Estimates for ideal, clean interfaces

surrogate r2SCAN+rVV10 run on Fe3Al2Si4(001) on a BaAg2(112) substrate finished: work of separation W_sep = 2.1 J/m²
surrogate r2SCAN+rVV10 run on CoSi2(111) on a cubic GaN(111)A substrate (remark: this method failed a lab check: work of separation) finished: work of separation W_sep = 2.7 J/m²
surrogate r2SCAN+rVV10 run on CuAl(001) on a LaLuO3(100) substrate (remark: this method failed a lab check: work of separation) finished: work of separation W_sep = 1.5 J/m²
surrogate r2SCAN+rVV10 run on La3TaO7(001) on a rhombohedral GeTe(11-20) substrate finished: work of separation W_sep = 0.8 J/m²
surrogate r2SCAN+rVV10 run on IrGe(011) on a ZrH2(101) substrate finished: work of separation W_sep = 2.7 J/m²
surrogate r2SCAN+rVV10 run on Ni(110) on a TaSi2(10-11) substrate finished: work of separation W_sep = 5 J/m²
surrogate r2SCAN+rVV10 run on Cr(110) on Ca-ended CaZrO3(010) (orthorhombic perovskite structure) (remark: this method failed a lab check: a work of adhesion's change between two substrates) finished: work of separation W_sep = 1.3 J/m²
surrogate r2SCAN+rVV10 run on NbB2(10-11) on a MgO(100) substrate (remark: this method failed a lab check: work of separation) finished: work of separation W_sep = 0.9 J/m²